Estimates, from a fitted model

Table. ML-estimated bandgap [eV].
KSm(PS3)2 | 2.8
barium praseodymium tantalum oxide (Ba2PrTaO6) | 4.3
Cu2ZnPb0.04Ge0.96S4 (space group Pmn21) | 2.1
MnTl1.8Li0.2GeTe4 (space group I-42m) | 0.8
indium gallium oxide (In1.94Ga0.06O3) | 3.4
BaGeN2 | 3.3
cesium indium iodide (Cs0.8In0.2I) | 4.0
sodium gallium iodide (NaGaI4) | 3.3